Machine-learned estimates follow: all values approximate what the named method would give, and none is a calculation or measurement. Some random noise has been added.

If surrogate r²SCAN+rVV10 is used for Ba(110)/TaN-ended Ta2N(10-11) with carbon at a coverage of 0.75 ML between film and substrate (remark: this method has passed no lab check, and failed one on pairs that react), the resulting relaxed work of separation (impurity left on the energetically preferred surface) is 2.19 J/m2.
The work of separation after relaxation for TaN-ended Ta2N(10-11) covered first with fluorine at a coverage of 0.55 ML and then with Mo(110) (remark: this method has passed no lab check, and failed one on pairs that react), according to surrogate r²SCAN+rVV10, is 1.0 J/m2.
The surrogate r²SCAN number for the interfacial work of separation (both surfaces relaxed, impurity retained by the one that binds it more strongly) of the Ni(111)/ZrSiO4(101) junction incorporating sulfur at a coverage of 0.73 ML (remark: not checked against measurements) is 0.2 J/m2.
In the case of the Bi(0001)/corundum-type Al2O3(0001) junction incorporating oxygen at 1 monolayer coverage (remark: this method failed a lab check: a work of adhesion's change between two substrates), the film-substrate work of separation (including relaxation, with the impurity remaining on the surface where it is more stable) from surrogate r²SCAN+rVV10 is about 1.28 J/m2.
